Task: estimate the ML-DFT (r2SCAN) result for a (010)-oriented surface of Ba3YN3 (Cmcm).
Answer: IP 1.99 eV

Task: estimate the ML-DFT (r2SCAN) result for V5Mo2Ir (I4/mmm).
Answer: shear modulus G 108 GPa

Q: What does ML-DFT (r2SCAN) give for a dilute Mn solute in face-centered cubic rhodium?
A: The ΔH_sol (elemental solute reference) is -0.84 eV.

Q: What does ML-DFT (r2SCAN) give for Mg3Si2As4 (C2/c)?
A: The ε_s is 19.2.

Task: estimate the ML-r²SCAN+rVV10 result for a c-BN(110)/tetragonal Sr3Ti2O7(001) stack (remark: this method failed a lab check).
Answer: ideal work of separation 0.90 J/m2

Q: What does ML-DFT (r2SCAN) give for NdGaGe2O7 (P2_1/c) (remark: without LO-TO splitting)?
A: The ω_max(Γ) is 891 cm⁻¹.

Task: estimate the ML-r²SCAN+rVV10 with HSE06 band edges result for Co(10-10)/single-layer arsenene (remark: this method failed a lab check).
Answer: n-type SBH 0.82 eV

Task: estimate the ML-r²SCAN+rVV10 result for PbSi3 (P-4m2).
Answer: heat of formation 0.22 eV/atom

Task: estimate the ML-DFT (r2SCAN) result for LiSnW6 (P-3m1).
Answer: room-temperature resistivity 21.1 μΩ cm

Task: estimate the ML-DFT (r2SCAN) result for a neutral C vacancy defect in ScMo2W7C10 (P1) (μ_C at the C-rich limit).
Answer: defect formation enthalpy ΔH_f 0.78 eV

Task: estimate the ML-DFT (r2SCAN) result for Sr2CaPd3As4 (P-4m2).
Answer: room-temperature resistivity 53 μΩ cm

Q: What does ML-DFT (r2SCAN) give for Sr2LaRh (P3m1)?
A: The predicted bandgap is 0.00 eV.